Estimates for ideal, clean interfaces

Fm-3m Li2Se(110) on I-42d CuInSe2(110); ML-r²SCAN+rVV10; work per unit area to separate the interface into two free surfaces: 0.99 J m-2
Pnma TiSi(210) on I4/mmm Ca2ZnN2(001); ML-r²SCAN+rVV10 (remark: this method failed a lab check: work of separation); work per unit area to separate the interface into two free surfaces: 1.54 J m-2
TiO₂ (100) (P4₂/mnm) deposited on LiF (100); ML-r²SCAN+rVV10; work per unit area to separate the interface into two free surfaces: 0.25 J m-2
Cmc21 WP2(010) on Pmn21 Te2SO7(010); ML-r²SCAN+rVV10 (remark: this method failed a lab check: work of separation); work per unit area to separate the interface into two free surfaces: 0.17 J m-2
Im-3m V(110) on P4/nmm LaOF(100); ML-r²SCAN+rVV10 (remark: this method failed a lab check: work of separation); work per unit area to separate the interface into two free surfaces: 1.72 J m-2
Cu₃Au (100) deposited on NaCl (100); ML-r²SCAN+rVV10 (remark: this method failed a lab check: work of separation); work per unit area to separate the interface into two free surfaces: 0.45 J m-2
LaNbO₄ (110) deposited on Se (101̄0); ML-r²SCAN+rVV10; work per unit area to separate the interface into two free surfaces: 0.47 J m-2
Gd₂BiO₂ (001) deposited on Cu₂CdGeTe₄ (103); ML-r²SCAN+rVV10 (remark: this method failed a lab check: work of separation); work per unit area to separate the interface into two free surfaces: 2.21 J m-2
FeNi (100) deposited on Ga₂Se₃ (010); ML-r²SCAN+rVV10 (remark: this method failed a lab check: work of separation); work per unit area to separate the interface into two free surfaces: 1.69 J m-2
Ir₂Si (001) deposited on hexagonal Si₃N₄ (101̄0); ML-r²SCAN+rVV10 (remark: this method failed a lab check: work of separation); work per unit area to separate the interface into two free surfaces: 2.64 J m-2
V₃S (101) deposited on TaS₂ (0001); ML-r²SCAN+rVV10; work per unit area to separate the interface into two free surfaces: 2.16 J m-2
Pm-3m LiTl(100) on I41/amd Mo2N(001); ML-r²SCAN+rVV10; work per unit area to separate the interface into two free surfaces: 1.83 J m-2
Im-3m Nb(100) on P63mc CdBr2(0001) [4H polytype]; ML-r²SCAN+rVV10 (remark: this method failed a lab check: work of separation); work per unit area to separate the interface into two free surfaces: 1.19 J m-2
ZnTe (110) deposited on GeSb₂Te₄ (0001); ML-r²SCAN+rVV10; work per unit area to separate the interface into two free surfaces: 0.2 J m-2
Nb₃B₄ (001) deposited on LaAsTe (100); ML-r²SCAN+rVV10 (remark: this method failed a lab check: work of separation); work per unit area to separate the interface into two free surfaces: 2.22 J m-2
Pt (100) deposited on FeRh (100); ML-r²SCAN+rVV10; work per unit area to separate the interface into two free surfaces: 5.4 J m-2